Rough figures, taken from calculations and perturbed at random.

Evaluating the hole barrier from the lower sheet into the upper for the 2D heterostructure SiH/Bi2Se3 (remark: this method failed a lab check: barrier for holes) with approximate r2SCAN+rVV10 with HSE06 band edges gives -1.0 eV.
Within approximate r2SCAN, the lowest energy found relative to the nearest pair (charge -2, 4.22 Å apart) for La on Hf's site next to N on O's site in HfO2 (Pca21) comes to about -0.12 eV.
With the approximate HSE06 functional, the migration barrier (in all three dimensions) for diffusion of interstitial boron in tetragonal strontium titanate (#140, charge state +3) works out to about 1.8 eV.
For vacancy-assisted diffusion of substitutional tantalum on ruthenium sites in hcp ruthenium (#194), the approximate r2SCAN vacancy formation energy is 2.8 eV.
Entry for Mg on Si's site next to interstitial H in beta-Si3N4 (P63/m): approximate HSE06 binding energy (positive if they attract) (between neutral defects) = 4.19 eV.
Method: approximate HSE06 + spin-orbit coupling; property: hole barrier from the first layer into the second; structure: AlAs0.875P0.125/In0.125Al0.3125Ga0.5625As0.6875P0.3125, pseudomorphic on GaAs(001); value: about -0.49 eV.
For reference, the approximate r2SCAN free energy of segregation to grain boundaries for Ir alloyed with Br (T = 400 K) is about -1.9 eV.
Note that the approximate HSE06 binding energy (positive if they attract) (N_O(0) + N_O(+1) → N_O–N_O(+1)) for the (N_O–N_O) defect complex in cuprite cuprous oxide is about 0.21 eV.
The conduction offset (film less substrate) for the cubic C (100)/hexagonal Sc2O2S (0001) interface, according to approximate r2SCAN+rVV10 with HSE06 band edges, is 4.33 eV.
Approximate r2SCAN+rVV10 with HSE06 band edges electron barrier for P6/mmm ScB2(10-11) on Fm-3m CaS(100) (remark: this method failed a lab check: a barrier's change between two metals on one substrate): 0.3 eV.
The approximate r2SCAN value of the metastable transition level above valence band (0/-1) for N on O's site next to Zn on In's site in bixbyite In2O3 (Ia-3) is about 1.02 eV.
The approximate HSE06 functional places the metastable transition level below conduction band (+2/+1) for F on O's site next to a vacancy of O in α-quartz GeO2 (P3121) at about 4.16 eV.
In approximate HSE06, the binding energy (positive if they attract) (Fermi level at the valence band's top) associated with the (Si_In–V_As) defect complex in CuAu-I ordered GaInAs2 (ordered alloy phase) is -0.59 eV.
The approximate r2SCAN+rVV10 with HSE06 band edges functional places the electron barrier from the lower sheet into the upper for the 2D heterostructure MgCl2/SnSe2 at about 3.41 eV.
Entry for Al0.6875Ga0.3125As/GaAs, pseudomorphic on Al0.6875Ga0.3125As(001): approximate HSE06 + spin-orbit coupling electron barrier from the first layer into the second = about -0.14 eV.
With approximate r2SCAN, the transition level above valence band (+2/0) for the (F_O–Ga_Sn) defect complex in romarchite (tin monoxide) is -0.2 eV.
